# Predictions of a model fitted to DFT for known or invented materials

According to ML-r²SCAN, CrRh$_{4}$Ir in No. 65 has a least unscreened plasma energy over polarisations of 6.13 eV.